These calculated values have been blurred a little, so none is exact

compound, space group, system, method, remark, result
wurtzite GaN, P63mc, C on Ga's site next to Sn on Ga's site, approximate HSE06, -, transition level above valence band (+2/0) 1.97 eV
hafnium oxide (HfO2), Pca2_1, substitutional C impurity at the O site adjacent to a substitutional C impurity at the O site, approximate HSE06, a level of C_O–C_O may be missing, transition level above valence band (0/-1) 4.37 eV
HZO (HfZrO4), Pc, "substitutional Sc impurity at the Hf site adjacent to a substitutional Mg impurity at the Hf site, ordered mixed crystal", approximate HSE06, the host may rearrange around Mg_Hf–Sc_Hf(+1); the host may rearrange around Mg_Hf(+1); a lower state of Mg_Hf(+1) may be missing, binding energy (positive if they attract) (Mg_Hf(+1) + Sc_Hf(0) → Mg_Hf–Sc_Hf(+1)) 1.03 eV